Ni2RhMg (Fm-3m), (110) surface | an ML model of the study of adsorption in HSE06 (starting from r2SCAN's structures) | adsorption energy E_ads of S at the HSE06 level: -2.43 eV
orthorhombic Mg2Nb3Bi3O14 (P222) | ML-DFT-r2SCAN | high-frequency dielectric constant: 5.42
glassy GeSiS (atomic ratio Ge:Si:S = 17:21:62) | ML-r2SCAN+D3 (remark: a learned potential made the glass) | estimated bandgap without tail states: 2.52 eV
Zn4In2As3I5 (Pmm2), (010) surface | ML-r2SCAN+rVV10 | ionization potential: 5.61 eV
RuSi2Ti (P4/mmm) | ML-DFT-r2SCAN | modulus of rigidity (G): 97 GPa
glassy GeTeSe (atomic ratio Ge:Te:Se = 5:26:69) | ML-r2SCAN+rVV10 (remark: a learned potential made the glass) | ρ: 4.70 g/cc
orthorhombic BiAu2In2 (Pnma), (113) surface | ML-DFT-r2SCAN | work function: 4.22 eV
glassy SiAsSe (atomic ratio Si:As:Se = 18:47:35) | ML-r2SCAN+rVV10 (remark: a learned potential made the glass) | ρ: 3.95 g/cc